Surrogate-model predictions

With ML-predicted r²SCAN+rVV10, we obtain for cubic PbF2(111) on monoclinic ScNbO4(010) a work of separation of 0.92 J/m².
Calculations on I41/amd YPO4(110) on P21212 As2SO6(001) with ML-predicted r²SCAN+rVV10 yield a work of separation of 0.46 J/m².
Calculations on Fm-3m Ca(110) on I4/mcm Co2B(101) with ML-predicted r²SCAN+rVV10 yield a work of separation of 2.75 J/m².
With ML-predicted r²SCAN+rVV10, we obtain for B1 HoN(100) on cubic ZnTe(110) a work of separation of 0.48 J/m².
Calculations on P63/mmc Re(0001) on F-43m AlAs(111)B with ML-predicted r²SCAN+rVV10 (remark: this method failed a lab check: work of separation) yield a work of separation of 2.85 J/m².
With ML-predicted r²SCAN+rVV10, we obtain for Fm-3m YSe(100) on Pm-3m MgAu(100) a work of separation of 1.48 J/m².
Calculations on Fm-3m Pt(100) on R-3m B13C2(0001) with ML-predicted r²SCAN+rVV10 yield a work of separation of 5 J/m².
With ML-predicted r²SCAN+rVV10, we obtain for D019 Ti3Al(0001) on trigonal Tm2O2S(0001) (remark: this method failed a lab check: work of separation) a work of separation of 2.41 J/m².
With ML-predicted r²SCAN+rVV10, we obtain for Fm-3m LaMg3(110) on Fm-3m CoSi2(110) a work of separation of 3.1 J/m².
With ML-predicted r²SCAN+rVV10, we obtain for α-Ti2Se(100) on tetragonal Ba2HfS4(001) (remark: this method failed a lab check: work of separation) a work of separation of 1.21 J/m².
With ML-predicted r²SCAN+rVV10, we obtain for tetragonal ZrAl3(001) on cubic CaS(100) (remark: this method failed a lab check: work of separation) a work of separation of 1.29 J/m².
With ML-predicted r²SCAN+rVV10, we obtain for P4/nmm BaHBr(001) on P4/nmm BiOI(001) a work of separation of 0.2 J/m².
With ML-predicted r²SCAN+rVV10, we obtain for orthorhombic Ti6Ge5(010) on B2 NdZn(100) a work of separation of 2.74 J/m².
Calculations on cubic ZnTe(110) on α-SrTa2O6(001) with ML-predicted r²SCAN+rVV10 yield a work of separation of 0.45 J/m².
Calculations on rhombohedral Bi(0001) on orthorhombic YGe3(010) with ML-predicted r²SCAN+rVV10 yield a work of separation of 1.23 J/m².
Calculations on P63/mmc RhTe(10-10) on Fm-3m K2SiF6(110) with ML-predicted r²SCAN+rVV10 (remark: this method failed a lab check: work of separation) yield a work of separation of 0.21 J/m².
Calculations on P-6m2 WC(10-10) on Fm-3m Co2FeAl(100) with ML-predicted r²SCAN+rVV10 yield a work of separation of 5.95 J/m².
With ML-predicted r²SCAN+rVV10, we obtain for F-43m InP(100) on P4/nmm AgLaOS(001) a work of separation of 1.87 J/m².
Calculations on CsCl-type TbMg(100) on antifluorite Rh2P(110) with ML-predicted r²SCAN+rVV10 yield a work of separation of 3.67 J/m².
With ML-predicted r²SCAN+rVV10, we obtain for face-centered cubic Th(110) on orthorhombic Cu2SnTe3(010) a work of separation of 2.57 J/m².
With ML-predicted r²SCAN+rVV10, we obtain for trigonal Ag2F(10-10) on monoclinic LuTaO4(11-1) (remark: this method failed a lab check: work of separation) a work of separation of 0.96 J/m².
With ML-predicted r²SCAN+rVV10, we obtain for P63/mmc Zr2InN(10-10) on P-6m2 NbN(10-10) a work of separation of 1.82 J/m².
With ML-predicted r²SCAN+rVV10, we obtain for orthorhombic Sb2S3(100) on cubic Rb2S(110) a work of separation of 0.55 J/m².
With ML-predicted r²SCAN+rVV10, we obtain for I-42d CdSnAs2(110) on F-43m LiAlSi(110) a work of separation of 1.7 J/m².
With ML-predicted r²SCAN+rVV10, we obtain for Pm-3m LaCd(110) on Im-3m Li(100) a work of separation of 1.19 J/m².
Calculations on orthorhombic Ag3Sn(021) on face-centered cubic Th(111) with ML-predicted r²SCAN+rVV10 yield a work of separation of 2.28 J/m².
Calculations on cubic LuPd(110) on orthorhombic Ca3GeO(121) with ML-predicted r²SCAN+rVV10 (remark: this method failed a lab check: work of separation) yield a work of separation of 1.24 J/m².
Calculations on CsCl-type HoRh(100) on tetragonal ZrH2(101) with ML-predicted r²SCAN+rVV10 yield a work of separation of 2.89 J/m².
With ML-predicted r²SCAN+rVV10, we obtain for cubic Laves phase YRh2(110) on body-centered cubic Nb(110) a work of separation of 4.39 J/m².
With ML-predicted r²SCAN+rVV10, we obtain for cubic SrHg(100) on tetragonal BaTiO3(100) (remark: this method failed a lab check: work of separation) a work of separation of 2.8 J/m².
With ML-predicted r²SCAN+rVV10, we obtain for I4/m Ti5Se4(100) on Fm-3m LaH2(111) a work of separation of 0.84 J/m².
With ML-predicted r²SCAN+rVV10, we obtain for hexagonal PtSn(10-10) on PuBr3-type DyCl3(010) (remark: this method failed a lab check: work of separation) a work of separation of 0.34 J/m².